Estimates, from a fitted model

# ML-estimated Debye temperature Θ_D [kelvins]; ML-estimated bulk modulus [GPa]; ML-estimated atomic volume [Å^3]; ML-estimated highest optical phonon frequency [cm⁻¹]; ML-estimated formation enthalpy [eV/atom]
Ca0.01Eu0.99 | 117, 11.0, 48.4, 101, -0.07
PtFeSi | 295, 193, 13.31, 393, -0.49
FeSnPt4 | 250, 219, 15.52, 211, -0.37
Be6LuGe6 (space group P6/mmm, hexagonal) | 453, 101, 13.93, 542, -0.19
GdNa3As2 | 273, 37.7, 23.8, 214, -0.9
CrSCl (chromium sulfide chloride) | 296, 20.0, 20.0, 393, -1.2
Mn0.7Co0.3Sb2O4 | 258, 49.2, 15.73, 734, -1.6
Ir3Ga2Ni | 275, 246, 13.45, 261, -0.36
SbS3N2F15 | 162, 8.6, 15.53, 1325, -1.5
InTa3S6 | 241, 64, 20.7, 429, -1.1
F (fluorine) | 157, 4.01, 15.15, 1108, -0.22
Bi3Mn5SmO13 | 392, 132, 11.99, 652, -2.0
Al3Co0.7Cu1.3 | 510, 120, 14.08, 377, -0.34
PtBiEu (space group F-43m, cubic) | 166, 83, 25.7, 127, -1.0
Fe(SbSe2)2 | 176, 32.1, 24.8, 247, -0.30
TlCo2Te2 | 158, 36.5, 22.3, 240, -0.14
VCuSeO | 287, 107, 13.59, 525, -1.3
YTe6 | 140, 26.8, 33.5, 191, -0.54
Ni4LaSi12 | 554, 135, 14.79, 432, -0.39
Na3TaH2O6 | 362, 47.8, 11.77, 2013, -2.1
Cu4AlY | 354, 109, 15.16, 318, -0.33
CuVSi | 489, 152, 12.95, 439, -0.33
Ba0.92Pd4Sb5.06Sn6.94 | 223, 78, 24.5, 177, -0.44
ordered Al0.125In0.875P | 314, 71, 24.7, 392, -0.39